{"compound": "amorphous Te0.66Pb0.2Ti0.14O1.8", "method": "ML-r2SCAN+rVV10", "remark": "a learned potential made the glass", "Young's modulus [GPa]": 41.6}
{"compound": "TaNb4W4", "space_group": "#139", "method": "ML-PBEsol", "resistivity at 300 K [μΩ cm]": 8.9}